Machine-learning estimates, not calculations

When P(i)(+3) in hexagonal La2O3 is calculated with surrogate r2SCAN, the diffusion barrier is 1.85 eV.

When P_int with charge +3 in AlN (space group P63mc) (wurtzite) is calculated with ML-estimated r2SCAN, the migration barrier is 1.55 eV.